Rough figures, taken from calculations and perturbed at random

Task: estimate the approximate HSE06 result for the Li_i defect and the S_O substitutional defect side by side in monoclinic HfO2 (P21/c) (remark: some electrons of S_O–Li_i(0) may be the host's own; some electrons of S_O–Li_i(-1) may be the host's own; a level of S_O–Li_i may be missing).
Answer: depth of the 0/-1 level below the CBM 0.38 eV